Surrogate-model predictions

Crystal & Functional & Remark & Work of separation [J/m²] \\
\hline
P4/mmm TiAlN2(001) [rock salt (100)] on F-43m InSb(100) & estimated r²SCAN+rVV10 & this method failed a lab check: work of separation & 1.17 \\